Estimated by a model fitted to DFT

Within ML-r²SCAN+rVV10, the MgWO4 (010)–Y (0001) interface (remark: this method failed a lab check: a work of adhesion's change between two substrates) is found to have a work of separation of 2.32 J/m².

Within ML-r²SCAN+rVV10, Pm-3m Ni3Si(100) on Fd-3m LaRu2(100) is found to have a work of separation of 3.82 J/m².

a Ca (100)/TiRu (110) stack was studied in ML-r²SCAN+rVV10, where its work of separation equals 2.16 J/m².

a LuS (100)/LaMg3 (111) stack was studied in ML-r²SCAN+rVV10, where its work of separation equals 1.28 J/m².

Within ML-r²SCAN+rVV10, a Nb (110)/Dy (10-10) stack is found to have a work of separation of 2.83 J/m².

a PtO2 (110)/cubic ZnS (110) stack was studied in ML-r²SCAN+rVV10, where its work of separation equals 1.33 J/m².

Pm-3m PdCu3(110) on Pnma NiSi(001) was studied in ML-r²SCAN+rVV10, where its work of separation equals 3.53 J/m².

Within ML-r²SCAN+rVV10, a Nb2C (011)/CoAl (110) stack is found to have a work of separation of 2.93 J/m².

Within ML-r²SCAN+rVV10, a LaH2 (111)/monoclinic Al2O3 (100) stack (remark: this method failed a lab check: work of separation) is found to have a work of separation of 0.55 J/m².

Within ML-r²SCAN+rVV10, Aea2 Si2CN4(100) on C2/m HgCdO2(100) is found to have a work of separation of 1.27 J/m².

a LiPb (11-20)/MoGe2 (101) stack was studied in ML-r²SCAN+rVV10, where its work of separation equals 1.62 J/m².

a Ti2O3 (11-20)/HfN (100) stack was studied in ML-r²SCAN+rVV10, where its work of separation equals 1.79 J/m².